Compound	Space group	Theory	Bulk modulus B_0 [GPa]
TiMnNiGa	F-43m	ML-DFT-r2SCAN	145
YPS6O22	P6222	ML-DFT-r2SCAN	38.7
PbCaS3	Pnma	ML-DFT-r2SCAN	51.6
Ag2Cu2InAlGd4	P1	ML-DFT-r2SCAN	70
RuAl3O6	R-3c	ML-DFT-r2SCAN	261
MgNdNiNO6	P-1	ML-r2SCAN+U	137
Mg10Y2La5Ba2	Imm2	ML-DFT-r2SCAN	29.8
ZnNbFe2	Fm-3m	ML-DFT-r2SCAN	140
Ti15PtO32	Fmmm	ML-DFT-r2SCAN	232
CuLa3N3	P4/mmm	ML-r2SCAN+rVV10	126
AuGaF7	P3	ML-r2SCAN+rVV10	34.4
Sc6O5N	I4/mmm	ML-r2SCAN+rVV10	199